Properties predicted by machine learning for real and hypothetical materials (not calculations).

[ML-r2SCAN+rVV10 with HSE06 band edges] MgF₂(110) covered by Tl(0001): n-type SBH = 2.1 eV
[ML-r2SCAN+rVV10] cubic perovskite RbCaF₃(110) on hexagonal Ru(10-10), coincidence cell 3 (remark: this method failed a lab check): work of separation = 1.1 J/m²